Ti₄As₃ (Cm, #8) sample notes — ML-estimated Debye temperature should be 390 kelvins.